{"formula": "NaAsS2", "sg": "P21/c", "xc": "ML-r2SCAN", "static k value": 9}
{"formula": "AuSiF6", "sg": "I41md", "xc": "ML-r2SCAN+U+rVV10 and HSE06", "static k value": 5.4}
{"formula": "Ca4NbRhGe2O12", "sg": "P-1", "xc": "ML-r2SCAN+U, with HSE06's ε∞", "static k value": 22}
{"formula": "PrPSe3S", "sg": "I41/acd", "xc": "ML-r2SCAN", "static k value": 11}